Estimated by a model fitted to DFT

Crystal & Space group & Case & Theory & Binding energy for Cd_Zr(-2) + Cu_Zr(-1) → Cd_Zr–Cu_Zr(-3) [eV] \\
\hline
monoclinic ZrO2 & P21/c & Cd_Zr substitutional defect directly beside the Cu-on-Zr substitution & surrogate HSE06 & 0.22 \\